Approximate values from a learned model for materials that may not exist (not first-principles results)

1. Ba4Nb2InN4 (space group Pm-3m): ML-r2SCAN electrical resistivity at 300 K 61 μΩ·cm
2. Tl3BaCdTa3O14 (space group No. 166): ML-r2SCAN κ_L (avg., isotopically pure, 300 K, r2SCAN-BTE) 2.01 W/m·K
3. LaVS4 (space group P42mc): ML-HSE06 optical permittivity ε_opt 6.36
4. double perovskite Ca2AlTaO6: ML-HSE06 optical permittivity ε_opt 3.81
5. RaSrHfSnO6 (space group No. 216): ML-r2SCAN static k value 27.3
6. distrontium divanadate (space group No. 4), neutral O vacancy, O-rich: ML-r2SCAN energy of formation 4.12 eV
7. Ca3GeO4 (space group Pmn21), at 300 K: ML-r2SCAN+U κ_L (isotopically pure) 5.2 W/m·K
8. face-centered cubic silver (100) on a β-ZrMo2O8 (001) substrate: ML-r2SCAN+rVV10 (remark: this method failed a lab check) work of separation 0.68 J m-2
9. V7Ru (space group I4/mmm), (107) surface: ML-r2SCAN work function 4.46 eV
10. LaGaBi2 (space group No. 123): ML-HSE06 predicted band-gap energy 0.00 eV
11. Ag2MnTi2S6 (space group No. 12), 300 K: ML-r2SCAN κ_L (isotopically pure) 1.20 W/m·K
12. CsNb4O6 (space group P4/mmm): ML-r2SCAN G-modulus 111 GPa